## Sc₃NiSi₃ in Imm2
ML-r2SCAN results
transport spin polarisation: 14 %

## Ca₆Cu₂Ga in P-6
ML-r2SCAN results
transport spin polarisation: -4 %

## CrHfTe₄ in P2/m
ML-r2SCAN+rVV10 results
transport spin polarisation: -1 %

## Cs₆Mg₃V₁₂O₅F₃₇ in C2/m
ML-r2SCAN+U results
transport spin polarisation: 100 %

## CuAuSb₂ in P4/mmm
ML-r2SCAN results
transport spin polarisation: 12 %

## ScMn₇Fe in P-43m
ML-r2SCAN results
transport spin polarisation: 11 %

## Zn₂Co₂Te in P6₃/mmc
ML-r2SCAN results
transport spin polarisation: 44 %

## CaCo₂AsN in Cmcm
ML-r2SCAN results
transport spin polarisation: 22 %

## ThMnB₄ in Pnma
ML-r2SCAN results
transport spin polarisation: -3 %

## UAu₄Ge₂ in Cmmm
ML-r2SCAN results
transport spin polarisation: -16 %

## Sc₂HfCo₅La₂ in P4/mbm
ML-r2SCAN results
transport spin polarisation: 25 %

## Ba₆Ti₂NbFe₂O₁₆ in P4/mmm
ML-r2SCAN+U results
transport spin polarisation: 99 %

## Fe₂Ca in P-3m1
ML-r2SCAN results
transport spin polarisation: 51 %

## Zr6CuZn5 in Immm
ML-r2SCAN results
transport spin polarisation: -11 %

## LaHf₂Ni₉ in P4/mmm
ML-r2SCAN results
transport spin polarisation: 3 %

## GaFe₁₁CuPd in P4/mmm
ML-r2SCAN results
transport spin polarisation: 73 %